Approximate values: calculated results with some random noise added.

Entry for S on N's site next to interstitial N in wurtzite AlN (P63mc): approximate HSE06 binding energy (positive if they attract) (between neutral defects) = about 3.65 eV.
For Sc in place of Ga or In at the interface of In0.5Ga0.5P on GaAs(001) (1.56×10¹⁴ per cm²), the segregation energy (from the interior of GaAs) at the approximate r²SCAN level of theory is -0.43 eV.
For a Σ9(114) W grain boundary with the atom at the expanded site removed, we find the approximate r²SCAN (Ansatz, on a learned potential's structure, mesh ang: 24, spin orbit: True) segregation energy per defect to be about -3.3 eV.
If approximate dielectric-dependent hybrid with spin–orbit coupling is used for LaGaO3/KTa0.5Nb0.5O3 on K0.5Ag0.5NbO3(001), the resulting hole barrier from the first layer into the second is about 0.02 eV.
The table lists the approximate r²SCAN+rVV10 with HSE06 band edges conduction offset (film less substrate) for I-42d CuGaSe2(110) on Pnma LaGaO3(100) as -1.20 eV.
Question: For vacancy-assisted diffusion of substitutional carbon on oxygen sites in wurtzite zinc monoxide (P6_3mc, #186, neutral), what is the top of the highest hop in which the guest moves in approximate r²SCAN? Answer: 0.50 eV.
For the migration barrier (along [0 0 1]) of vacancy-assisted diffusion of substitutional sulfur on oxygen sites in rutile tin(IV) oxide (P4_2/mnm, #136, +2 charge state), approximate r²SCAN yields 1.9 eV.
Approximate r²SCAN (Ansatz, relaxing) segregation energy per defect for a Σ5(210) grain boundary in Ir with Si in hole 1: about -1.5 eV.
For the GaAs/Al0.8125Ga0.1875As0.625P0.375 interface (substrate: GaAs(001)), approximate HSE06 with spin–orbit coupling gives the hole barrier from the first layer into the second as 0.64 eV.
In this work, the segregation energy from the bulk for a-Ti0.50Ge0.50/Ge (contact sample 1, dopant: Sb_Ge, plane 3, site 1, NN: 4 Ge) at the approximate HSE06 with spin–orbit coupling level is -0.36 eV.
In approximate r²SCAN+rVV10 with HSE06 band edges, the conduction offset (film less substrate) associated with the orthorhombic perovskite BaTiO3(100)/LaOF(001) heterojunction is -3.53 eV.
The value we adopt for the approximate r²SCAN binding energy (positive if they attract) (S_O(+2) + N_i(+1) → S_O–N_i(+3)) of a sulfur dopant on an oxygen site complexed with a nitrogen interstitial defect (S_O–N_i) in m-hafnium(IV) oxide (remark: S_O–N_i(+3) can rearrange into a lower defect; S_O–N_i can rearrange into a lower defect; N_i can rearrange into a lower defect; a level of S_O–N_i may be missing) is about 1.05 eV.
For an aluminum substitutional complexed with a sulfur substitutional (AlC–SC) in diamond (carbon), the approximate HSE06 binding energy (positive if they attract) (between neutral defects) is 3.71 eV.
Note that the approximate r²SCAN+rVV10 unrelaxed work of separation for monolayer MoS2 on V(100) (remark: the sheet didn't stay whole) is about 5.0 J/m².
Q: What is the approximate r²SCAN shift of the band offsets (GaAs less Ge) for GaAs on Ge(110) with C incorporated on Ge sites at the interface (1.46×10¹⁴ per cm²)? A: about 0.05 eV.
